Output of a DFT surrogate for real and hypothetical materials:

ML-HSE06 run on CaF12Sb2 (P-1), (1-11) surface plane, from the bulk band edges finished: ionization potential = 12.05 eV
ML-r2SCAN+rVV10 run on amorphous HZO (Hf:Zr = 96:4) (remark: a learned potential made the glass) finished: Young's modulus = 152 GPa
ML-HSE06 run on Cl3Hg3Sb (Pm-3m) finished: estimated band gap = 0.65 eV
ML-r2SCAN run on Al(I) alloy at 450 K finished: free energy of segregation to grain boundaries = -1.81 eV
ML-r2SCAN run on HfCr on an a-ZrO2 substrate, with 4.5 O/nm² at the interface (remark: a learned potential made the glass; this method failed a lab check) finished: effective work function = 3.59 eV
ML-r2SCAN+rVV10 with HSE06 band edges run on Re(0001)/Mg-ended KMgF3(001) interface finished: electron barrier = 4.68 eV
ML-HSE06 run on CdF7Sb (P-1) finished: estimated band gap = 5.66 eV
ML-HSE06 run on IrSi29N40 (P1), N on Si's site (remark: further charges may be stable) finished: transition level above valence band (0/-1) = 1.66 eV
ML-r2SCAN+U run on LiMnP3O9 (Pnma) finished: mean electron effective mass = 0.56 electron masses
ML-r2SCAN+rVV10 run on Al2MgTe4 (Pmm2), (001) surface plane finished: ionization potential = 5.05 eV
ML-r2SCAN run on Al4HgO7 (C2/c), neutral aluminum vacancy (VAl), Al-rich finished: formation energy = 12.49 eV
an ML model of the study of adsorption in HSE06+D4 (starting from r2SCAN's structures) run on Ca4BaN3 (P63/mmc), (10-13) surface finished: adsorption energy of H by HSE06+D4 = -1.22 eV
ML-r2SCAN with HSE06 band edges run on ordered CaSe0.75S0.25 (Pm-3m), sulfur vacancy (VS) (remark: further charges may be stable) finished: transition level above valence band (+1/0) = 2.51 eV
ML-r2SCAN run on Ga17Pt9Zn (C2/m) finished: estimated band gap = 0.00 eV
ML-HSE06 + SOC run on In0.625Al0.1875Ga0.1875As/AlSb on GaAs(001) (remark: this method failed a lab check) finished: electron barrier from the first layer into the second = 0.28 eV
ML-r2SCAN+U run on CoLiO4Sn (Imma) finished: hole mass = 4.0 m_e
ML-r2SCAN run on K2CdSiS4 (I-42m), at 300 K finished: isotopically pure lattice thermal conductivity = 1.71 W/(m K)
ML-r2SCAN run on Cr2Re4Tc2B3Mo (Cmcm) finished: formation energy = -0.24 eV per atom
ML-r2SCAN run on CHfO4 (I41/a) finished: static dielectric constant = 15.7
ML-r2SCAN run on Mg2Np2PuS7Se (Pmmn) finished: formation energy = -1.79 eV per atom
ML-r2SCAN run on N3Nb2P3Ti4 (C2/c) finished: formation energy = -1.43 eV per atom
an ML model of a dielectric-dependent hybrid + SOC run on interface of BiSc0.25Al0.75O3 with KNbO3, coherently strained to (001)-oriented AgSbO3 (remark: this method failed a lab check) finished: hole barrier from the first layer into the second = 0.72 eV
ML-r2SCAN run on amorphous Co-Fe-B-Zr (34 at.% Fe, 8 at.% B and 6 at.% Zr, balance Co) (remark: a learned potential made the glass) finished: formation energy = 0.02 eV/atom
ML-r2SCAN run on Cu (Fm-3m), dilute solid solution of yttrium finished: heat of solution from its element = 1.07 eV
ML-r2SCAN+rVV10 with HSE06 band edges run on hexagonal MoS2(0001) on cubic GaAs(110), fit 2 finished: valence offset (film less substrate) = -0.41 eV
ML-HSE06 + SOC run on interface of Ga0.5625In0.4375As with In0.625Ga0.375As0.375P0.625, coherently strained to (001)-oriented InP (remark: this method failed a lab check) finished: electron barrier from the first layer into the second = 0.22 eV
an ML model of a dielectric-dependent hybrid + SOC run on CaHfO3/BiScO3 on KTaO3(001) (remark: this method failed a lab check) finished: hole barrier from the first layer into the second = -1.33 eV
ML-r2SCAN+U run on Cu2Ge2O5 (P-1), (100) surface plane finished: ionization potential = 5.51 eV
ML-r2SCAN+rVV10 run on amorphous Te-Ge-Se (29 at.% Ge and 13 at.% Se, balance Te) (remark: a learned potential made the glass) finished: Young's modulus = 20.0 GPa
ML-HSE06 + SOC run on interface of Ga0.5625In0.4375As with In0.1875Al0.8125As0.75Sb0.25, coherently strained to (001)-oriented In0.375Al0.625As (remark: this method failed a lab check) finished: hole barrier from the first layer into the second = 0.11 eV
ML-r2SCAN run on Cu2Fe3Ge18Pd6W6 (Cm) finished: shear modulus = 71 GPa
ML-r2SCAN run on BBe6Br2ClF12 (R3m) finished: bulk modulus = 25.5 GPa